Machine-learning estimates, not calculations

ferroelectric orthorhombic HfO2, defect pair of Mn replacing Hf and an interstitial H atom by estimated HSE06 (remark: shallow levels aren't counted) → transition level ε(+2/+1) measured from the VBM 1.09 eV